{"compound": "triclinic C17H14ClNO2", "space_group": "P-1, No. 2", "system": "neutral O vacancy, O-rich", "method": "ML-r2SCAN+rVV10", "defect formation energy [eV]": 2.70}
{"compound": "SnB2O4", "space_group": "P21/c", "system": "at 300 K", "method": "ML-r²SCAN", "isotopically pure lattice thermal conductivity [W/(m K)]": 3.11}
{"compound": "triclinic SrScO3", "space_group": "P-1, No. 2", "method": "ML-r2SCAN+U", "mean electron mass [m_e]": 2.36}
{"compound": "Cs4NiGeAs4", "space_group": "Pnnm", "system": "(100) surface", "method": "an ML model of the study of adsorption in HSE06 (starting from r2SCAN's structures)", "adsorption energy of CO by HSE06 [eV]": -0.37}
{"compound": "NbB2 on In2AsP(001)", "method": "ML-r²SCAN", "interface energy [J/m²]": 1.19}
{"compound": "(001)-oriented tetragonal Na2Fe2Ru2O9 surface", "space_group": "I-4m2, No. 119", "system": "from the bulk band edges", "method": "ML-HSE06", "ionization energy [eV]": 5.53}
{"compound": "monoclinic SrP2", "space_group": "P21/c, No. 14", "system": "neutral P vacancy, P-rich", "method": "ML-r²SCAN", "defect formation energy [eV]": 1.41}
{"compound": "Cd0.875Mg0.125Se0.25Te0.75/In0.5625Al0.4375Sb on InSb(001)", "method": "ML-HSE06+SOC", "remark": "this method failed a lab check", "hole barrier from the first layer into the second [eV]": -0.70}
{"compound": "orthorhombic Cu2CdSiSe2S2", "space_group": "Fmm2, No. 42", "system": "S-on-Se antisite defect, defect formation energy minimized over growth conditions", "method": "ML-r2SCAN with HSE06 band edges", "remark": "further charges may be stable", "formation energy with Fermi level in mid gap [eV]": 0.00}
{"compound": "ScTiRh2", "space_group": "P4/mmm", "method": "ML-r²SCAN", "bulk modulus [GPa]": 171}
{"compound": "Li3Ru2RhO10", "space_group": "Cmmm", "method": "ML-r²SCAN", "bulk modulus [GPa]": 86}
{"compound": "monoclinic HfNiAu", "space_group": "C2/m, No. 12", "method": "ML-r²SCAN", "energy of formation [eV/atom]": -0.56}
{"compound": "Ba2OsH6", "space_group": "Fm-3m", "system": "(111) surface, from the bulk band edges", "method": "ML-HSE06", "ionization energy [eV]": 3.33}
{"compound": "amorphous Si54La40B6 oxynitride with 50% N", "method": "ML-r2SCAN+rVV10", "remark": "a learned potential made the glass", "density [g/cm³]": 4.56}
{"compound": "(111)-oriented orthorhombic ThAl5Sn surface", "space_group": "Pnma, No. 62", "method": "ML-r2SCAN+rVV10", "work function [eV]": 4.01}
{"compound": "Na (110)/layered boron nitride-structured BN (0001)", "method": "ML-r2SCAN+rVV10 with HSE06 band edges", "electron barrier [eV]": 1.53}